Machine-learning estimates, not calculations

At the ML-HSE level, the B_Si-Ga_Si complex in silicon (Si) shows a binding energy (positive if they attract) (Fermi level at the conduction band's bottom) of -0.45 eV.